Machine-learning estimates:

a-Si12Te78S10 (at.%) by an ML model of a learned potential -> density 5.00 g/cm³
Ca5Mg6Ga4As12Ru19 (P6_3mc, #186), (20-21)-oriented surface by ML-RPBE -> adsorption energy of Cl by RPBE -1.81 eV